Properties predicted by machine learning for real and hypothetical materials (not first-principles results)

ML-r2SCAN+rVV10 run on Na2ScSbSe4 (space group P-4) (remark: without LO-TO splitting) finished: highest phonon wavenumber at q = 0 (without LO–TO splitting) = 245 cm^-1